| crystal | symmetry | system | theory | remark | acceptor ionization energy (0/-1) [eV] |
|---|---|---|---|---|---|
| triclinic K4SnO4 | P-1, #2 | Sn-site Fe | ML-HSE | further charges may be stable | 2.38 |
| triclinic AgMg3InS5 | P1, #1 | vacant Ag site | ML-r²SCAN with HSE06 band edges | further charges may be stable | 0.72 |
| Ag2BeGeS4 | I-4 | Cl on S's site | ML-r²SCAN with HSE06 band edges | further charges may be stable | 1.72 |
| tetragonal Ba2HfO4 | I4/mmm, #139 | Hf-site Nb | ML-r²SCAN with HSE06 band edges | further charges may be stable | 4.46 |
| orthorhombic Cs2HgSe2 | Pbam, #55 | H interstitial | ML-DD-RSH-CAM | further charges may be stable | 2.56 |
| K2ZrSi3O9 | P63/m | Al on Si's site | ML-HSE | further charges may be stable | 1.18 |
| BeSi2As2 | I-4m2 | O on As's site | ML-DD-RSH-CAM | further charges may be stable | 0.76 |
| orthorhombic AgVO3·H2O | Pnma, #62 | O-site N | ML-r²SCAN+rVV10 with HSE06 band edges | further charges may be stable | 1.40 |
| tetragonal ordered Mg0.4Cd0.2Zn0.4Te | I-4m2, #119 | Te-site N | ML-r²SCAN+rVV10 with HSE06 band edges | further charges may be stable | 0.12 |
| rhombohedral SrLaAsSe | R3m, #160 | As-site C | ML-DD-RSH-CAM | further charges may be stable | 0.77 |
| trigonal SrCa2GeS4 | P3m1, #156 | S-site N | ML-r²SCAN with HSE06 band edges | further charges may be stable | 0.34 |
| rhombohedral Ba2Zr7O16 | R-3, #148 | Zr-site Al | ML-r²SCAN with HSE06 band edges | further charges may be stable | 1.24 |
| monoclinic CdBi6S10 | C2/c, #15 | Cd-on-S antisite defect | ML-HSE | further charges may be stable | 1.62 |
| monoclinic HgZn2Se3 | Cc, #9 | Se-site N | ML-HSE | further charges may be stable | 0.02 |
| TlRh5S8 | P-1 | S on Tl's site | ML-r²SCAN+rVV10 with HSE06 band edges | further charges may be stable | 0.64 |
| orthorhombic LiScHfS4 | Imma, #74 | Hf-on-Sc antisite defect | ML-r²SCAN+rVV10 with HSE06 band edges | further charges may be stable | 2.30 |